Surrogate-model predictions

Task: estimate the ML-estimated HSE06 result for the Ni–Re complex (Ni_{i}–Re_{C}) in 4H-SiC.
Answer: pairing energy for Re_{C}^0 + Ni_{i}^0 ⇌ (Re_{C}–Ni_{i})^0 (isolated defects minus complex) 1.12 eV

Q: What does ML-HSE06 give for the Si–B complex (Si_{O}–B_{Hf}) in baddeleyite-type HfO2?
A: The pairing energy for neutral pair from neutral constituents (isolated defects minus complex) is 5.07 eV.